Surrogate-model predictions for materials that may not exist:

Formula	Method	Remark	Predicted E_Tauc [eV]
amorphous Zn56Hf26Zr18 oxynitride with 50% N	ML-r²SCAN with HSE06's shift	a learned potential made the glass; this method failed a lab check	2.85